Estimates, from a fitted model

Columns: ML-estimated energy gap [electron-volts]; ML-estimated bulk modulus B [GPa]; ML-estimated Young modulus [GPa]; ML-estimated room-temperature thermal conductivity [W/(m K)]
TbLiTe2 is 1.68, 33.6, 50, 1.37
Tl0.8In0.87Sn0.13Se2 is 1.76, 24.4, 33.0, 0.451
Cu6PSe5Cl is 1.71, 64, 57, 0.77
PrCoTe3 is 0.16, 57, 71, 1.49
InAs0.68Sb0.32 (F-43m) is 0.16, 56, 65, 8.7
Ag0.1Li0.9YbSe2 is 1.72, 54, 69, 1.44
Cs3Bi1.9Sb0.1Br9 is 2.58, 12.5, 17.7, 0.231
Sc3Te2PdO2 is 0.73, 82, 91, 4.63
Bi3IO4 is 2.30, 47.3, 62, 1.16
CsMgZr6I14 is 0.68, 22.4, 29.9, 0.64
Ba2ZnS5 is 2.76, 42.4, 51, 1.12
BaO0.5S0.5 is 3.49, 54, 69, 2.14
InAg1.75Sb5.75Se2.75S8.25 is 1.36, 31.0, 38.6, 0.60
EuCdSnSe4 is 1.93, 35.2, 42.5, 0.91
orthorhombic Mg2NBr (Pna2_1) is 3.75, 75, 116, 4.53
AgSnPS4 is 2.25, 26.0, 33.6, 0.62
Rb2Ga2Sb2S9 is 2.43, 19.7, 29.7, 0.98
Na3LiTiTe4 is 1.65, 15.9, 16.3, 0.83
Lu1.92Gd0.08O3 is 5.66, 155, 192, 7.1
SnSe0.8O0.2 is 0.89, 33.8, 45.3, 0.98
Zn0.8Mn1.2TeMoO7 is 2.95, 52, 68, 1.33
Na3TeBrO4 is 3.79, 37.2, 47.3, 1.70
As0.97P0.03 is 0.69, 35.5, 61, 6.3
CdAsSe3 is 1.77, 34.7, 40.9, 0.91